Estimated by a model fitted to DFT

ML-predicted r2SCAN+rVV10 run on film of Li (100) on FePd (101) finished: interface separation energy = 2.3 J m⁻²
ML-predicted r2SCAN+rVV10 run on Fddd TiSi2(001) on Fm-3m Au(110) finished: interface separation energy = 2.74 J m⁻²
ML-predicted r2SCAN+rVV10 run on film of CuAu (101) on ReO3 (110) (rhenium trioxide type) (remark: this method has passed no lab check, and failed one on pairs that react) finished: work of interfacial separation per unit area = 0.56 J m⁻²
ML-predicted r2SCAN+rVV10 run on film of Ru4Si3 (001) on K2HgO2 (001) (remark: this method failed a lab check: work of separation) finished: interface separation energy = 1.42 J m⁻²
ML-predicted r2SCAN+rVV10 run on Pm-3m TmIn3(100) on P42/mnm V8N(100) finished: interface separation energy = 3.44 J m⁻²
ML-predicted r2SCAN+rVV10 run on film of HfRu (111) on Rh2P (110) finished: interface separation energy = 4.19 J m⁻²
ML-predicted r2SCAN+rVV10 run on film of Fe3Al2Si4 (021) on Se (10-10) (remark: this method failed a lab check: work of separation) finished: interface separation energy = 1.89 J m⁻²
ML-predicted r2SCAN+rVV10 run on Cmc21 Mg2PN3(100) on Fm-3m Na2O(111) finished: interface separation energy = 0.59 J m⁻²
ML-predicted r2SCAN+rVV10 run on film of TiAl (101) on TiSi2 (111) (C49 structure) (remark: this method has passed no lab check, and failed one on pairs that react) finished: work of interfacial separation per unit area = 3.19 J m⁻²
ML-predicted r2SCAN+rVV10 run on film of TaP (001) on Ni (110) finished: interface separation energy = 4.87 J m⁻²
ML-predicted r2SCAN+rVV10 run on film of PdS (110) on SiC2N4 (110) finished: interface separation energy = 1.11 J m⁻²
ML-predicted r2SCAN+rVV10 run on I4/mmm Ba2ZnN2(101) on R-3c TeO3(11-20) finished: interface separation energy = 1.65 J m⁻²
ML-predicted r2SCAN+rVV10 run on film of Pd3B (001) on V3B4 (001) finished: interface separation energy = 4.23 J m⁻²
ML-predicted r2SCAN+rVV10 run on Fm-3m Pb(111) on P63/mmc Ru(10-10) finished: interface separation energy = 2.86 J m⁻²
ML-predicted r2SCAN+rVV10 run on film of Ca (110) on AuZn (100) finished: interface separation energy = 2.52 J m⁻²
ML-predicted r2SCAN+rVV10 run on film of ScAl3 (100) on LaPd3 (110) finished: interface separation energy = 3.68 J m⁻²
ML-predicted r2SCAN+rVV10 run on film of Al (111) on Mo-terminated SrMoO3 (001) (cubic perovskite type) (remark: this method has passed no lab check, and failed one on pairs that react) finished: work of interfacial separation per unit area = 1.85 J m⁻²
ML-predicted r2SCAN+rVV10 run on film of Na3AgO2 (001) on tetragonal HfO2 (100) finished: interface separation energy = 1.16 J m⁻²
ML-predicted r2SCAN+rVV10 run on film of Pd7Se4 (010) on MnGa (001) finished: interface separation energy = 3.28 J m⁻²
ML-predicted r2SCAN+rVV10 run on film of Al (110) on SrCaSn (001) (remark: this method failed a lab check: work of separation) finished: interface separation energy = 1.16 J m⁻²
ML-predicted r2SCAN+rVV10 run on film of HfGe2 (001) on ScGe2 (010) finished: interface separation energy = 2.25 J m⁻²
ML-predicted r2SCAN+rVV10 run on film of MoSi2 (001) on BaS (100) (remark: this method failed a lab check: work of separation) finished: interface separation energy = 0.74 J m⁻²
ML-predicted r2SCAN+rVV10 run on film of Pd2Si (10-10) on Nb2GaC (10-10) finished: interface separation energy = 2.42 J m⁻²
ML-predicted r2SCAN+rVV10 run on film of NbP (001) on TaAs2 (20-1) finished: interface separation energy = 3.6 J m⁻²